Estimated by a model fitted to DFT

ML-r²SCAN+rVV10 gives Cmcm Hf3AlN(001) on Fm-3m NdS(100) a work of separation (WoS) of 1.59 J/m^2.
ML-r²SCAN+rVV10 predicts that TaAs(103) on Zr₂InN(10-10) has a work of separation (WoS) of 1.82 J/m^2.